Learned estimates of DFT results for materials that may not exist (not first-principles results):

non-crystalline boron-sulfur (11 at.% B and 89 at.% S) / ML-r2SCAN+D3 (remark: a learned potential made the glass) / energy of formation (E$_{form}$) -0.2 eV per atom
non-crystalline SbO$_4$ / ML-r2SCAN+D3 (remark: a learned potential made the glass) / energy of formation (E$_{form}$) -1.8 eV per atom
non-crystalline silicon-tellurium (51 at.% Si and 49 at.% Te) / ML-r2SCAN+D3 (remark: a learned potential made the glass) / energy of formation (E$_{form}$) 0.0 eV per atom
non-crystalline Sn$_{25.4}$Sr$_{11.9}$O$_{62.7}$ / ML-r2SCAN (remark: a learned potential made the glass) / energy of formation (E$_{form}$) -2.2 eV per atom
amorphous Ge26As38Se36 / ML-r2SCAN+D3 (remark: a learned potential made the glass) / energy of formation (E$_{form}$) 0.0 eV per atom
amorphous Y50Sb26Al16Ti8 oxynitride with 20% N / ML-r2SCAN (remark: a learned potential made the glass) / energy of formation (E$_{form}$) -2.7 eV per atom
non-crystalline gallium-germanium-antimony-sulfur (6 at.% Ga, 53 at.% Ge, 14 at.% Sb and 27 at.% S) / ML-r2SCAN+D3 (remark: a learned potential made the glass) / energy of formation (E$_{form}$) -0.1 eV per atom
non-crystalline germanium-silicon-antimony-selenium-sulfur (17 at.% Ge, 5 at.% Si, 6 at.% Sb, 12 at.% Se and 60 at.% S) / ML-r2SCAN+D3 (remark: a learned potential made the glass) / energy of formation (E$_{form}$) -0.2 eV per atom
amorphous Te37Se63 / ML-r2SCAN+D3 (remark: a learned potential made the glass) / energy of formation (E$_{form}$) 0.1 eV per atom
non-crystalline Si-doped Al$_2$O$_3$ (22 cation % Si) / ML-r2SCAN (remark: a learned potential made the glass) / energy of formation (E$_{form}$) -3.1 eV per atom
non-crystalline germanium-silicon-sulfur (23 at.% Ge, 7 at.% Si and 70 at.% S) / ML-r2SCAN+D3 (remark: a learned potential made the glass) / energy of formation (E$_{form}$) -0.3 eV per atom
non-crystalline germanium-silicon-tellurium-selenium-sulfur (44 at.% Ge, 9 at.% Si, 17 at.% Te, 5 at.% Se and 25 at.% S) / ML-r2SCAN+D3 (remark: a learned potential made the glass) / energy of formation (E$_{form}$) -0.1 eV per atom
non-crystalline arsenic-tellurium-selenium (50 at.% As, 43 at.% Te and 7 at.% Se) / ML-r2SCAN+D3 (remark: a learned potential made the glass) / energy of formation (E$_{form}$) 0.1 eV per atom
amorphous Ge19Te60Ga21 / ML-r2SCAN+D3 (remark: a learned potential made the glass) / energy of formation (E$_{form}$) -0.1 eV per atom
amorphous Si68Sr20Al12 oxide / ML-r2SCAN (remark: a learned potential made the glass) / energy of formation (E$_{form}$) -3.0 eV per atom
amorphous Si63La37 oxynitride with 27% N / ML-r2SCAN (remark: a learned potential made the glass) / energy of formation (E$_{form}$) -2.7 eV per atom
amorphous Mg52Si48 oxynitride with 18% N / ML-r2SCAN (remark: a learned potential made the glass) / energy of formation (E$_{form}$) -2.6 eV per atom
amorphous Ga65Y35 oxynitride with 7% N / ML-r2SCAN (remark: a learned potential made the glass) / energy of formation (E$_{form}$) -2.6 eV per atom
non-crystalline gallium-germanium-tellurium-sulfur (34 at.% Ga, 19 at.% Ge, 27 at.% Te and 20 at.% S) / ML-r2SCAN+D3 (remark: a learned potential made the glass) / energy of formation (E$_{form}$) -0.3 eV per atom
amorphous Ge9Te67Se24 / ML-r2SCAN+D3 (remark: a learned potential made the glass) / energy of formation (E$_{form}$) 0.1 eV per atom
non-crystalline germanium-antimony-tellurium-selenium (29 at.% Ge, 13 at.% Sb, 24 at.% Te and 34 at.% Se) / ML-r2SCAN+D3 (remark: a learned potential made the glass) / energy of formation (E$_{form}$) -0.1 eV per atom
non-crystalline germanium-arsenic-sulfur (16 at.% Ge, 26 at.% As and 58 at.% S) / ML-r2SCAN+D3 (remark: a learned potential made the glass) / energy of formation (E$_{form}$) -0.2 eV per atom
non-crystalline Sc-doped SiO$_2$ (13 cation % Sc) / ML-r2SCAN (remark: a learned potential made the glass) / energy of formation (E$_{form}$) -3.0 eV per atom
non-crystalline germanium-tellurium-sulfur (30 at.% Ge, 6 at.% Te and 64 at.% S) / ML-r2SCAN+D3 (remark: a learned potential made the glass) / energy of formation (E$_{form}$) -0.2 eV per atom